Approximate values from a learned model for materials that may not exist.

ML-r²SCAN+rVV10 gives a Pmmn Ag3Sn (001)/Fm-3m TiN (100) junction (remark: this method failed a lab check) an interface separation energy of 1.08 J m⁻².